Surrogate-model predictions

1. zinc-blende ZnSe, migration of the Fe interstitial, q=+1: estimated r²SCAN migration barrier 0.46 eV
2. rock-salt TiN, N-vacancy-assisted migration of N-site Cu: ML-estimated r²SCAN migration barrier 3.47 eV
3. monoclinic ZrO2, migration of the W interstitial, q=+4: ML-r²SCAN migration barrier 2.62 eV
4. rutile TiO2, migration of the Ta interstitial, q=+5: surrogate r²SCAN migration barrier 1.34 eV